Properties predicted by machine learning for materials that may not exist (not first-principles results):

ML-r²SCAN+rVV10 with HSE06 band edges run on monolayer zirconium nitride chloride/zinc(0001) interface (remark: this method failed a lab check) finished: electron barrier = 0.20 eV
ML-r²SCAN+rVV10 with HSE06 band edges run on monolayer α-In2Se3 (tetrahedral indium down)/gold(111) interface (remark: this method failed a lab check) finished: electron barrier = 0.56 eV
ML-r²SCAN+rVV10 with HSE06 band edges run on monolayer Sb2Te3 on Cr(110) (remark: this method failed a lab check) finished: electron barrier = -0.23 eV
ML-r²SCAN+rVV10 with HSE06 band edges run on monolayer h-BN/zirconium silicon selenide interface (remark: this method failed a lab check) finished: electron barrier = 3.78 eV
ML-r²SCAN+rVV10 with HSE06 band edges run on monolayer gallium selenide/purple plague (111) interface (remark: this method failed a lab check) finished: electron barrier = 0.74 eV
ML-r²SCAN+rVV10 with HSE06 band edges run on monolayer MoSSe (S side down) on Ir(100) (remark: this method failed a lab check) finished: electron barrier = 0.75 eV
ML-r²SCAN+rVV10 with HSE06 band edges run on monolayer MoTe2 on In(101) (remark: this method failed a lab check) finished: electron barrier = 0.36 eV
ML-r²SCAN+rVV10 with HSE06 band edges run on monolayer indium monoselenide/osmium(0001) interface (remark: this method failed a lab check) finished: electron barrier = 0.74 eV
ML-r²SCAN+rVV10 with HSE06 band edges run on monolayer platinum diselenide/ruthenium(11-20) interface (remark: this method failed a lab check) finished: electron barrier = 1.53 eV
ML-r²SCAN+rVV10 with HSE06 band edges run on monolayer hafnium diselenide/ruthenium aluminide (110) interface (remark: this method failed a lab check) finished: electron barrier = 0.29 eV
ML-r²SCAN+rVV10 with HSE06 band edges run on monolayer MoSSe (Se side down)/zirconium silicon telluride interface (remark: this method failed a lab check) finished: electron barrier = 1.32 eV
ML-r²SCAN+rVV10 with HSE06 band edges run on monolayer zirconium trisulfide/PdBi2 interface (remark: this method failed a lab check) finished: electron barrier = 0.06 eV
ML-r²SCAN+rVV10 with HSE06 band edges run on monolayer zirconium disulfide/vanadium diselenide interface (remark: this method failed a lab check) finished: electron barrier = 0.34 eV
ML-r²SCAN+rVV10 with HSE06 band edges run on monolayer zirconium nitride chloride/antimony(0001) interface (remark: this method failed a lab check) finished: electron barrier = 0.22 eV
ML-r²SCAN+rVV10 with HSE06 band edges run on monolayer indium monoselenide/iron(100) interface (remark: this method failed a lab check) finished: electron barrier = 0.86 eV
ML-r²SCAN+rVV10 with HSE06 band edges run on monolayer bismuth oxychloride/iron(110) interface (remark: this method failed a lab check) finished: electron barrier = -0.40 eV